Output of a DFT surrogate.

With ML-B3LYP, we obtain for orthorhombic Mg2CdSe3 (space group Cmc21, no. 36) an electronic permittivity of 4.65.

With ML-HSE, we obtain for orthorhombic LaAsSe3 (space group Pna21, no. 33) an electronic permittivity of 10.0.

With ML-r²SCAN, we obtain for monoclinic Ga2Ti2O7 (space group P2/m, no. 10) an electronic permittivity by r2SCAN of 4.67.

With ML-r²SCAN, we obtain for orthorhombic AgAlTeS (space group I212121, no. 24) an electronic permittivity of 6.51.

Calculations on monoclinic HgAl(OH)2F3 (space group C2/c, no. 15) with ML-r2SCAN and r2SCAN+rVV10 yield an electronic permittivity of 2.68.

With ML-HSE, we obtain for monoclinic La6Y11GaO27 (space group P2, no. 3) an electronic permittivity of 3.67.

With ML-HSE, we obtain for Cu6Mn3As4S12 (space group R-3) an electronic permittivity of 8.5.

Calculations on Sr3SnTe2Se2O (space group P63mc) with ML-HSE yield an electronic permittivity of 6.22.

With ML-r²SCAN, we obtain for orthorhombic DyAlS3 (space group Pnma, no. 62) an electronic permittivity by r2SCAN of 6.93.

Calculations on Ca2SnSe4 (space group I-4) with ML-r2SCANh yield an electronic permittivity of 5.20.

Calculations on triclinic LiAlSn2F12 (space group P-1, no. 2) with ML-HSE yield an electronic permittivity of 2.06.

With ML-r²SCAN, we obtain for Li3OBr (space group C2/m) an electronic permittivity by r2SCAN of 2.94.

With ML-HSE, we obtain for orthorhombic Ac2ZrO5 (space group Cmcm, no. 63) an electronic permittivity of 3.52.

Calculations on tetragonal sodium cerium molybdate (space group I-4, no. 82) with ML-HSE yield an electronic permittivity of 3.79.

With ML-r2SCANh, we obtain for triclinic BaTm2(SO3)4 (space group P-1, no. 2) an electronic permittivity of 2.94.

With ML-r²SCAN, we obtain for orthorhombic YInS3 (space group Cmc21, no. 36) an electronic permittivity by r2SCAN of 5.44.

With ML-r²SCAN, we obtain for rhombohedral Sr3La4O9 (space group R3, no. 146) an electronic permittivity by r2SCAN of 3.82.

Calculations on triclinic TlFeZr3Ti4O16 (space group P1, no. 1) with ML-r2SCANh yield an electronic permittivity of 4.37.

Calculations on rhombohedral TlBi(SeO4)2 (space group R-3, no. 148) with ML-HSE yield an electronic permittivity of 3.43.

Calculations on Li2Ti3Ag2AuIn3 (space group Imm2) with ML-HSEsol yield an electronic permittivity of 21.9.

With ML-r²SCAN, we obtain for monoclinic La3Mn2S6Cl (space group P21, no. 4) an electronic permittivity of 6.51.

Calculations on rhombohedral CoGaCr2O6 (space group R3, no. 146) with ML-HSE yield an electronic permittivity of 5.22.

With ML-HSE, we obtain for monoclinic Nd3ONSe2 (space group C2/m, no. 12) an electronic permittivity of 5.84.

Calculations on monoclinic LaMgLuSnO6 (space group Pc, no. 7) with ML-HSE yield an electronic permittivity of 3.86.